BaSn3Te4 [No. 65], (111) face
functional: ML-r2SCAN+rVV10
ionisation energy: 4.07 eV

Mn3Ga2Ge3O12 [Ia-3d], (110) surface
functional: ML-r2SCAN+U
ionisation energy: 5.54 eV

Sr2ZnSiS5 [No. 9], (110) face
functional: ML-r²SCAN
ionisation energy: 5.61 eV

Ag2AuPSe4 [No. 31], (230) face
functional: ML-r²SCAN
ionisation energy: 5.30 eV